Estimates, from a fitted model

For each compound: ML-estimated static dielectric constant; ML-estimated volume per atom [Å³ per atom]; ML-estimated volume modulus [GPa]; ML-estimated Debye temperature θ_D [K]
ScCO3 = 10.1, 10.8, 119, 580
KSGeN = 9.1, 20, 44.4, 300
Ga1.9Al0.1Te3 = 13.7, 31, 32.0, 190
MoZn3O6 = 16.3, 12.1, 106, 380
Sr0.23Ca0.77MnO3 = 36.2, 10.6, 179, 620
LaCl2.6F0.4 = 9.8, 25, 41.7, 250
CsH2I3O9 = 9.0, 15.5, 23.6, 210
Ge3As4O12 = 7.3, 14.9, 25.1, 300
SnCuLi2O4 = 11.6, 10.1, 107, 490
NbTiAlO6 = 25.6, 10.7, 194, 710
tetragonal Bi0.23Y0.77VO4 (space group I41/amd) = 16.0, 13.7, 127, 410
LuAg0.4Li0.6O2 = 11.7, 13.3, 122, 320
Ba2DyBi0.4Nb0.6Ce0.018O6.04 = 35.5, 15.5, 136, 400
InNdCaO4 = 18.3, 13.9, 135, 430
tetragonal AgBSe2 (space group I-42d) = 9.2, 19.0, 71, 220
Ti4Pb3SrO12 = 290, 12.5, 105, 370
PbTi0.67Hf0.33O3 = 277, 13.3, 86, 290
YbSr4B3O10 = 10.7, 13.3, 91, 410
P0.99As0.01 = 12.2, 19.8, 25.6, 300
V4SmHO12 = 11.9, 13.1, 77, 370
Ti4CdCo3O12 = 35.6, 10.6, 189, 550
Pr2RuSe4 = 19.9, 24, 79, 240
Sc6Zn4Hg2Se15 = 16.0, 24, 59, 230
Ti2Cs2Se9 = 14.7, 30, 17.9, 160